## a-SiC:H (44 at.% Si, 18 at.% C and 38 at.% H, density 1.766 g/cm³)
ML-r²SCAN+rVV10 results
remark: a learned potential made the glass
Young's modulus: 54 GPa